Machine-learning estimates, not calculations

ML-r2SCAN+rVV10 gives Ag(111) on SrVO3(110) (cubic perovskite structure) (remark: this method has passed no lab check, and failed one on pairs that react) a work of separation of 0.78 J/m².